Approximate values: calculated results with some random noise added.

The entry for B on Be's site next to B on Be's site in wurtzite BeO (P63mc) records the approximate DFT-HSE06 complex binding energy (neutral defects, isolated defects minus complex) as about 3.29 eV.
Next is the Ga$_{\mathrm{Si}}$-Be$_{\mathrm{Si}}$ associate in 4H-SiC (P6$_{3}$mc, No. 186), where approximate DFT-HSE06 puts the complex binding energy (Fermi level in the middle of the gap, isolated defects minus complex) at -0.41 eV.
We consider a Σ11(113) grain boundary in iridium with silicon replacing the host atom at the small-volume site, for which the approximate DFT-r2SCAN ΔE$_{seg}$ per defect is -0.5 eV.
The short answer is that the approximate DFT-r2SCAN upper limit of the migration energy for three-dimensional diffusion for F$_{\mathrm{i}}$ migration in wurtzite ZnO (q = -1) is 0.77 eV.
Next is crystalline Hf3AlN4 on amorphous Al2O3 with 2 O/nm² between them (remark: a learned potential made the glass), where approximate DFT-r2SCAN puts the unrelaxed work of separation at about 4.2 J/m2.
Checked the approximate HSE06+SOC E$_{v}$(In$_{0.0625}$Al$_{0.4375}$Ga$_{0.5}$N) - E$_{v}$(In$_{0.125}$Ga$_{0.875}$N) for the interface of In$_{0.0625}$Al$_{0.4375}$Ga$_{0.5}$N with InGaN (12.5% In), (0001) orientation, at the in-plane lattice constant of GaN (remark: this method failed a lab check: barrier for holes) and got about -0.47 eV.
Approximate DFT-r2SCAN predicts the unrelaxed work of separation for the Pt$_{3}$Nb/a-SiO$_{2}$ interface (remark: a learned potential made the glass) to be 1.0 J/m2.
